These calculated values have been blurred a little, so none is exact.

In this work, the binding energy (positive if they attract) (between neutral defects) for a zirconium atom occupying a hafnium lattice site adjacent to a calcium atom occupying a hafnium lattice site (ZrHf–CaHf) in m-HfO₂ (remark: the host may rearrange around Ca_Hf–Zr_Hf(0); the host may rearrange around Ca_Hf(0)) at the approximate HSE06 level is 0.44 eV.
Approximate HSE06 binding energy (positive if they attract) (between neutral defects) for F on O's site next to F on O's site in alpha-quartz GeO2 (P3121): 2.2 eV.
Within the approximate HSE06 approximation, the binding energy (positive if they attract) (between neutral defects) for an interstitial hydrogen atom adjacent to a beryllium atom occupying an aluminum lattice site (Hᵢ–Be(Al)) in zinc-blende AlAs takes the value about 2.3 eV.
Note on P on Te's site next to a vacancy of Te in zinc-blende CdTe (F-43m): binding energy (positive if they attract) (between neutral defects) with approximate HSE06 is about 1.3 eV.
Based on approximate HSE06, the binding energy (positive if they attract) (between neutral defects) for a missing oxygen atom adjacent to a hafnium atom occupying an yttrium lattice site (VO–HfY) in bixbyite Y₂O₃ is estimated at about -0.4 eV.
The binding energy (positive if they attract) (between neutral defects) obtained with approximate HSE06 for a calcium atom occupying an aluminum lattice site adjacent to a carbon atom occupying an oxygen lattice site (CaAl–CO) in alpha-Al₂O₃ is 2.79 eV.
